Compound; Method; Remark; Unrelaxed W_sep [J m⁻²]
largely disordered Zr3Al on amorphous Al2O3; ML-r²SCAN; a learned potential made the glass; 3.52
a-ZrO2 with a crystalline Ti3AlN4 metal gate, with 7 interfacial O atoms per nm²; ML-r²SCAN; a learned potential made the glass; 5.24
a-SiO2 with an AlPt metal gate; ML-r²SCAN; a learned potential made the glass; 0.71
a-ZrO2 with a SbSi3 metal gate; ML-r²SCAN; a learned potential made the glass; 1.41
a-ZrO2 with a crystalline V3Pt metal gate; ML-r²SCAN; a learned potential made the glass; 3.78
a-SiO2 with a CaGa metal gate; ML-r²SCAN; a learned potential made the glass; 2.18
a-ZrO2 with a CrSi3 metal gate, with 2 interfacial O atoms per nm²; ML-r²SCAN; a learned potential made the glass; 2.64
a-HfO2 with a largely disordered AuHf metal gate, with 7 interfacial O atoms per nm²; ML-r²SCAN; a learned potential made the glass; 4.24